Estimates, from a fitted model

# ML-estimated highest phonon frequency [cm⁻¹]; ML-estimated total thermal conductivity [W/(m K)]; ML-estimated atomic volume Ω [Å^3]; ML-estimated polycrystalline bulk modulus [GPa]
AgO2 | 725, 13.6, 12.13, 79
Sc0.89Zr0.11Cl3.3 | 372, 1.90, 26.6, 15.4
Co0.38Cu0.62Fe2O4 | 677, 5.5, 10.55, 172
Na3O | 287, 71, 22.1, 21.9
Y1.95Sc0.05Fe17N3.1 | 517, 7.0, 12.39, 148
CsRhS2 (R-3m, rhombohedral) | 366, 2.57, 23.2, 62
As2O17Pb3Sc6 | 846, 1.69, 13.28, 114
Ti11S4 (C2/m) | 429, 4.25, 15.42, 140
FeInO5Sr2 | 683, 4.58, 14.12, 122
Cl4Cr2Se | 370, 1.61, 21.8, 27.4
CrISe | 284, 2.91, 26.4, 20.2
K3MoO8 | 898, 1.34, 14.98, 32.2
Fe4C3 | 782, 11.3, 8.91, 201
La2MnZnO6 | 666, 2.56, 11.87, 159
B4C3 | 1392, 61, 7.81, 233
CuIN2 (P2_1/c, monoclinic) | 1320, 1.86, 22.0, 23.9